Calculated results with some random noise added

Calculations on the complex formed by the cadmium vacancy and cadmium-site gallium in cadmium telluride (CdTe) with approximate hybrid DFT (HSE06) yield a complex binding energy (energy released on pairing) for ($\mathrm{Ga_{Cd}}$-$\mathrm{V_{Cd}}$)$^{+1}$ formed from $\mathrm{Ga_{Cd}}^{+1}$ + $\mathrm{V_{Cd}}^{0}$ of 0.4 eV.